Estimated by a model fitted to DFT

| crystal | functional | interface separation energy [J m-2] |
|---|---|---|
| ScNi<sub>2</sub>(100) (Fd-3m) grown on Sc<sub>5</sub>Ge<sub>3</sub>(10-10) (P6<sub>3</sub>/mcm) | ML-r2SCAN+rVV10 | 3.23 |
| YP(100) (Fm-3m) grown on NiSi(001) (Pnma) | ML-r2SCAN+rVV10 | 1.67 |